Crystal  Space group  System  Method  Remark  Result
Ga3AlN4  P-43m  Mg on Ga's site, in the growth that favours it most  ML-r²SCAN with HSE06 band edges  further charges may be stable  formation energy with Fermi level in mid gap 0.89 eV
PtSi on BAs(001)  -  -  ML-DFT-r2SCAN  -  interface energy 0.74 J/m²
Zn  Fm-3m  Ti at infinite dilution  ML-DFT-r2SCAN  -  heat of solution from its element -0.43 eV
CoOF(001) surface  P4/nmm  -  ML-r²SCAN+D4  -  ionization potential 7.50 eV